{"compound": "Sc₃CSbN", "space_group": "P-3m1, No. 164", "method": "ML-r²SCAN", "modulus of rigidity [GPa]": 74}
{"compound": "FrRb₂As", "space_group": "P23, No. 195", "method": "ML-r2SCAN+rVV10", "modulus of rigidity [GPa]": 6}
{"compound": "Er₂Ir₄GaSn₃", "space_group": "P-4m2, No. 115", "method": "ML-r²SCAN", "modulus of rigidity [GPa]": 26}
{"compound": "Ba4Ga5HPt6", "space_group": "R3m", "method": "ML-r²SCAN", "modulus of rigidity [GPa]": 21}
{"compound": "SrZn₄", "space_group": "I4/mmm, No. 139", "method": "ML-r²SCAN", "modulus of rigidity [GPa]": 22}
{"compound": "ordered GdSe₀.₂₅S₀.₇₅", "space_group": "P6₃/mmc, No. 194", "method": "ML-r2SCAN+rVV10", "modulus of rigidity [GPa]": 48}
{"compound": "Hf₃RhIr₂", "space_group": "Pccm, No. 49", "method": "ML-r²SCAN", "modulus of rigidity [GPa]": 56}
{"compound": "Zr₂Fe₃Ni₃Te₄", "space_group": "Pmm2, No. 25", "method": "ML-r²SCAN", "modulus of rigidity [GPa]": 40}
{"compound": "Y₄Al₄GaGe₃Ir₈", "space_group": "Imma, No. 74", "method": "ML-r2SCAN+rVV10", "modulus of rigidity [GPa]": 82}
{"compound": "La₂Ni₇Al₃", "space_group": "P2/m, No. 10", "method": "ML-LDA", "modulus of rigidity [GPa]": 61}
{"compound": "Sr₅SnSb₂", "space_group": "Pnma, No. 62", "method": "ML-r2SCAN+rVV10", "modulus of rigidity [GPa]": 21}
{"compound": "ordered Ba₀.₅Sr₀.₅SbAs₂Pd₄", "space_group": "Immm, No. 71", "method": "ML-r²SCAN", "modulus of rigidity [GPa]": 28}
{"compound": "CaLa₇In₈Te₁₆", "space_group": "C2/m, No. 12", "method": "ML-r2SCAN+rVV10", "modulus of rigidity [GPa]": 18}
{"compound": "FeSiAs", "space_group": "Pmn21", "method": "ML-r²SCAN", "modulus of rigidity [GPa]": 107}
{"compound": "Sr₁₄Al₈Ge₃", "space_group": "R-3, No. 148", "method": "ML-r²SCAN", "modulus of rigidity [GPa]": 20}
{"compound": "B3O3N", "space_group": "Pmc21", "method": "ML-r²SCAN", "modulus of rigidity [GPa]": 197}